Estimates, from a fitted model

Take the ML-estimated static dielectric constant of BaGd3F11 to be 7.9.

Take the ML-estimated static dielectric constant of GdZn₄B₃O₁₀ to be 9.

Take the ML-estimated static dielectric constant of K₂CaTiO₄ to be 12.

Take the ML-estimated static dielectric constant of TlC6O7I3H2 to be 5.4.

Take the ML-estimated static dielectric constant of K₀.₃Rb₀.₇AgP₂O₆ to be 7.4.